Machine-learning estimates for possibly hypothetical materials.

When WSSe monolayer (S side down) supported on Zn(0001) is calculated with ML-r²SCAN+rVV10 with HSE06 band edges (remark: this method failed a lab check), the E_c − E_F at the interface is 0.37 eV.

We ran ML-r²SCAN+rVV10 with HSE06 band edges on MoSSe monolayer (Se side down) supported on NbN(100) (remark: this method failed a lab check) and found that its E_c − E_F at the interface is 0.35 eV.

We ran ML-r²SCAN+rVV10 with HSE06 band edges on monolayer ZrSe2 on Pt3Sn(111) (remark: this method failed a lab check) and found that its E_c − E_F at the interface is 0.33 eV.

When InSe monolayer supported on VS2 is calculated with ML-r²SCAN+rVV10 with HSE06 band edges (remark: this method failed a lab check), the E_c − E_F at the interface is 1.40 eV.

When HfS2 monolayer supported on HfN(100) is calculated with ML-r²SCAN+rVV10 with HSE06 band edges (remark: this method failed a lab check), the E_c − E_F at the interface is 0.22 eV.

We ran ML-r²SCAN+rVV10 with HSE06 band edges on α-In2Se3 monolayer (tetrahedral In down) supported on Pd(100) (remark: this method failed a lab check) and found that its E_c − E_F at the interface is 0.42 eV.

We ran ML-r²SCAN+rVV10 with HSE06 band edges on monolayer TiS3 on Pd(111) (remark: this method failed a lab check) and found that its E_c − E_F at the interface is 0.33 eV.

We ran ML-r²SCAN+rVV10 with HSE06 band edges on monolayer GeSe on As(01-12) (remark: this method failed a lab check) and found that its E_c − E_F at the interface is 1.17 eV.